ML-DFT-r2SCAN gives hexagonal Mo2GeSi6P12 (P-62m) (temperature: 300) an average LTC at 300 K excluding isotope scattering, from r2SCAN Boltzmann transport calculations of 50 W m⁻¹ K⁻¹.
ML-DFT-r2SCAN predicts that trigonal IrMg5 (P-3m1) has an estimated bandgap of 0.00 eV.
ML-r2SCAN+rVV10 predicts that monolayer Sb2Te3 on Hf(0001) has an unrelaxed separation energy per unit area of 3.56 J/m^2.
ML-r2SCAN+rVV10 predicts that a dilute In solute in rhombohedral Sb (R-3m) has a ΔH_sol (elemental solute reference) of 0.12 eV.
ML-DFT-r2SCAN gives the rhombohedral Sc2ZrCo9 (11-26) surface (R-3m) an E_surf of 2.22 J/m^2.
ML-DFT-r2SCAN gives triclinic KLa3Sc3Ag3F22 (P-1) a compression modulus of 62 GPa.
ML-r2SCAN+rVV10 gives triclinic C16H16Cl2Ge2O3 (P-1) an effective hole mass of 10.2 m_0.
ML-DFT-r2SCAN predicts that SCoNi (P63/mmc) has a shear modulus G of 67 GPa.
ML-r2SCAN+rVV10 with HSE06 band edges gives BaTe(100) on ZnO(11-20) a VBO (film − the substrate) of 1.67 eV.
ML-DFT-r2SCAN gives the tetragonal Mg3NiO4 (1 0 0) surface (I4/mmm) a hydrogen adsorption energy calculated with the r²SCAN functional of 1.16 eV.
ML-r2SCAN with HSE06 band edges predicts that C_O in orthorhombic SrRh2O4 (Pnma) (remark: further charges may be stable) has a (0/−) acceptor level above the valence band of 1.75 eV.
ML-r2SCAN and r2SCAN+rVV10 predicts that triclinic AgAs15 (P-1) has a static k value of 13.2.
ML-r2SCAN+rVV10 predicts that tetragonal C5H6N2 (I4/m) has a shear modulus G of 5.0 GPa.
ML-DFT-r2SCAN gives the orthorhombic La5Pt2Ca4 (2 3 0) surface (Pbam) an E_surf of 0.68 J/m^2.
ML-DFT-r2SCAN predicts that a dilute P solute in Pd has a ΔH_sol (elemental solute reference) of -0.94 eV.
ML-r2SCAN+rVV10 with HSE06 band edges gives 1L GeS in contact with NbSe2 (remark: this method failed a lab check) an n-type barrier height of 2.14 eV.